Machine-learning estimates, not calculations

Within estimated r2SCAN+rVV10, a film of Mg(0001) on MgAl₂O₄(001) (spinel type) (remark: this method failed a lab check: a work of adhesion's change between two substrates) is found to have a work of interfacial separation per unit area of 0.35 J/m2. Within estimated r2SCAN+rVV10, a MgAu(110) [Pm-3m]/Fe₃Al(100) [Fm-3m] stack is found to have an interface separation energy of 2.43 J/m2. Within estimated r2SCAN+rVV10, a HfO₂(11-1) [P2₁/c]/SrTe(100) [Fm-3m] stack is found to have an interface separation energy of 0.64 J/m2. Within estimated r2SCAN+rVV10, a VB(010) [Cmcm]/BiTi₈O₇(010) [Cmmm] stack is found to have an interface separation energy of 3.83 J/m2. Within estimated r2SCAN+rVV10, a WC(10-10) [P-6m2]/YSe(100) [Fm-3m] stack is found to have an interface separation energy of 2.64 J/m2. Within estimated r2SCAN+rVV10, a V₃Sb(100) [Pm-3n]/AcOCl(001) [P4/nmm] stack (remark: this method failed a lab check: work of separation) is found to have an interface separation energy of 0.48 J/m2. a ScSb(100) [Fm-3m]/BaS(100) [Fm-3m] stack was studied in estimated r2SCAN+rVV10 (remark: this method failed a lab check: work of separation), where its interface separation energy equals 0.45 J/m2. a ZrSi(001) [Cmcm]/VB(001) [Cmcm] stack was studied in estimated r2SCAN+rVV10, where its interface separation energy equals 3.65 J/m2. Within estimated r2SCAN+rVV10, a film of Ca(111) on ZrN(110) (rock salt type) (remark: this method has passed no lab check, and failed one on pairs that react) is found to have a work of interfacial separation per unit area of 2.45 J/m2. Within estimated r2SCAN+rVV10, I41/amd ThCl4(001) on R-3m KSmS2(10-14) is found to have an interface separation energy of 0.56 J/m2. Within estimated r2SCAN+rVV10, P6/mmm NdGa2(0001) on F-43m ScNiSb(110) (remark: this method failed a lab check: work of separation) is found to have an interface separation energy of 2.16 J/m2. R-3m Bi(0001) on F-43m CdSe(111)A was studied in estimated r2SCAN+rVV10 (remark: this method failed a lab check: work of separation), where its interface separation energy equals 0.39 J/m2. a ZnTiO₃(10-14) [R-3]/HfO₂(100) [P4₂/nmc] stack was studied in estimated r2SCAN+rVV10, where its interface separation energy equals 1.83 J/m2. P-3m1 PtSe2(0001) on Ccce AuSn4(001) was studied in estimated r2SCAN+rVV10, where its interface separation energy equals 0.5 J/m2. Within estimated r2SCAN+rVV10, a Ti₃SiC₂(0001) [P6₃/mmc]/Rb₂O(111) [Fm-3m] stack (remark: this method failed a lab check: work of separation) is found to have an interface separation energy of 0.65 J/m2. a Pd₃Sn(111) [Pm-3m]/LiH(100) [Fm-3m] stack was studied in estimated r2SCAN+rVV10 (remark: this method failed a lab check: work of separation), where its interface separation energy equals 0.99 J/m2. Within estimated r2SCAN+rVV10, P312 SrGeTeO6(0001) on R-3m Ba3As2O8(0001) is found to have an interface separation energy of 1.2 J/m2. Within estimated r2SCAN+rVV10, a film of Ba(110) on ZrO₂(210) (polar orthorhombic hafnia structure) (remark: this method failed a lab check: a work of adhesion's change between two substrates) is found to have a work of interfacial separation per unit area of 1.26 J/m2. Within estimated r2SCAN+rVV10, a film of Pb(001) on Nb-terminated Nb₂AlC(0001) (211 MAX type) (remark: this method has passed no lab check, and failed one on pairs that react) is found to have a work of interfacial separation per unit area of 2.57 J/m2. Within estimated r2SCAN+rVV10, Pm-3m Ba3SnO(100) on Fm-3m BaF2(111) (remark: this method failed a lab check: work of separation) is found to have an interface separation energy of 0.64 J/m2. an Ir(111) [Fm-3m]/YGe(010) [Cmcm] stack was studied in estimated r2SCAN+rVV10, where its interface separation energy equals 3.91 J/m2. a Zr₂Ni(101) [I4/mcm]/CuRhO₂(01-12) [R-3m] stack was studied in estimated r2SCAN+rVV10 (remark: this method failed a lab check: work of separation), where its interface separation energy equals 3.95 J/m2. Within estimated r2SCAN+rVV10, a TiGa₃(101) [I4/mmm]/Pt₂Ge(11-21) [P-62m] stack is found to have an interface separation energy of 3.07 J/m2. Within estimated r2SCAN+rVV10, an In(101) [I4/mmm]/ZnGeAs₂(100) [I-42d] stack (remark: this method failed a lab check: work of separation) is found to have an interface separation energy of 1.18 J/m2. Within estimated r2SCAN+rVV10, a Na₂O(111) [Fm-3m]/MgGeP₂(110) [I-42d] stack is found to have an interface separation energy of 0.37 J/m2. a SrMg(110) [Pm-3m]/MoSe₂(0001) [P6₃/mmc] stack was studied in estimated r2SCAN+rVV10 (remark: this method failed a lab check: work of separation), where its interface separation energy equals 0.88 J/m2. a CuS₂(100) [Pa-3]/ScAl₃(100) [Pm-3m] stack was studied in estimated r2SCAN+rVV10, where its interface separation energy equals 3.12 J/m2. a Dy(10-10) [P6₃/mmc]/ZrH₂(101) [I4/mmm] stack was studied in estimated r2SCAN+rVV10, where its interface separation energy equals 2.12 J/m2. a Cu₃Al(001) [Pmmn]/AlB₂(0001) [P6/mmm] stack was studied in estimated r2SCAN+rVV10, where its interface separation energy equals 2.97 J/m2. Within estimated r2SCAN+rVV10, P213 FeSi(110) on I4/mmm Ba2PbO4(001) is found to have an interface separation energy of 2.01 J/m2. an InAs(100) [F-43m]/AgAlSe₂(101) [I-42d] stack was studied in estimated r2SCAN+rVV10, where its interface separation energy equals 0.87 J/m2. Within estimated r2SCAN+rVV10, a film of Sr(001) on LiYF₄(112) (scheelite type) (remark: this method failed a lab check: a work of adhesion's change between two substrates) is found to have a work of interfacial separation per unit area of 0.46 J/m2.